# Neural-network predictions for materials that may not exist (not simulated directly)

Crystal; Space group; System; Method; Remark; Result
cubic La₂O₃(110)/hexagonal MoS₂(0001) stack; -; -; ML-r2SCAN+rVV10 with HSE06 band edges; -; conduction offset (film less substrate) 3.56 eV
Sr₃Pd₆Ni₂Sb; #164; -; ML-r2SCAN meta-GGA; -; universal anisotropy index 0.76
Zn3Ag3Pd42Pt; P1; -; ML-r2SCAN meta-GGA; -; absorption of a small sphere in water (400 to 700 nm) 16.6 μm²/μm³
cubic RuAl(100) deposited on cubic KMgF₃(100); -; -; ML-r2SCAN+rVV10; -; shortest distance across 2.28 Å
Cs₂Mg₃Cl₈; #12; -; ML-r2SCAN + spin-orbit coupling; -; valence spin splitting coefficient α 0.0000 eV Å
SrCr₂Si₂; #139; -; ML-r2SCAN meta-GGA; -; longitudinal sound speed 5.71 km/s
FeTiTaO6; C2/m; at 300 K; ML-r2SCAN+U; -; lattice thermal conductivity 5.5 W/(m K)
YTi₂Pd₈; #12; -; ML-r2SCAN meta-GGA; -; mean interband ε2 from 800 to 2500 nm 38.2
CePbS; #62; -; ML-r2SCAN meta-GGA; -; size of the spin polarisation at Fermi level 15.3 %
BaSb₂Te₄; #12; -; ML-r2SCAN+rVV10; -; elastic constant (C12) 17 GPa
KCr₃Te₃; #176; -; ML-r2SCAN shifted to the HSE06 gap; -; Abbe number 7.6
HfW₂As₂; #127; -; ML-r2SCAN meta-GGA; -; colour CIELAB (L*) 76.8
La2Co3Ga5; Cmc21; -; ML-r2SCAN meta-GGA; -; formation energy with spin-orbit coupling -0.34 eV/atom
chalcopyrite ZnSnSb₂(110) deposited on orthorhombic LiC(011); -; -; ML-r2SCAN+rVV10; -; interface dipole 1.36 eV
α-BiNbO₄(100)/hexagonal BN(0001) stack; -; -; ML-r2SCAN+rVV10 with HSE06 band edges; -; conduction offset (film less substrate) -2.40 eV
Ti₄ZrRh₅; #123; -; ML-r2SCAN meta-GGA; -; interband ε2 (1.5 eV) 22.8
Rb₆Cd₃Ni₅Sn₄F₃₀; #14; -; ML-r2SCAN+U; -; electron density of states mass 4.6 m_e
TaMn₁₂; #204; -; ML-r2SCAN meta-GGA; -; bulk over shear modulus 1.036
ScMn₂CuGe₂; #99; -; ML-r2SCAN meta-GGA; -; reflectance (550 nm) 50.5 %
CrNbO4; I41md; -; ML-r2SCAN+U and HSE06; -; largest longitudinal g 11 mV m/N
Cu3Ag2Au6; C2/m; -; ML-r2SCAN meta-GGA; -; interband ε2 (1.25 eV) 5.26
CrLa₂O₄; #15; -; ML-r2SCAN+U; -; electron density of states mass 2.01 m_e
Bi₂Mg; #141; -; ML-r2SCAN+rVV10; -; highest plasma frequency 5.70 eV
Zr₈Ni₃Mo₄Ir₂Ru; #12; -; ML-r2SCAN meta-GGA; -; universal anisotropy index 0.234
BaPdAl₂; #63; -; ML-r2SCAN meta-GGA; -; elastic constant (C12) 26 GPa
Li₃Al₅Sb₄Se₆; #9; for T = 300 K; ML-r2SCAN+rVV10; -; lattice thermal conductivity (c) 3.14 W/(m K)
Mg₂Pt₃Ga; #166; -; ML-r2SCAN meta-GGA; probably metallic, and in good metals electrons carry most of the heat; minimum lattice thermal conductivity 0.798 W/(m K)
GeAsSe₃; #11; -; ML-r2SCAN+rVV10; -; highest phonon frequency 247 cm-1
Sr₈Mg₃CuNi₄O₂₄; #139; -; ML-r2SCAN+U; -; vibrational free energy (50 K) 57.5 meV/atom
CaPd₃As₂; #12; -; ML-r2SCAN meta-GGA; -; states at Fermi level 0.447 per eV per atom
KMo₂CrO₈; #2; -; ML-r2SCAN meta-GGA; -; electron density of states mass 7.5 m_e
LiLa₂VO₆; #5; -; ML-r2SCAN meta-GGA; -; electron density of states mass 10.4 m_e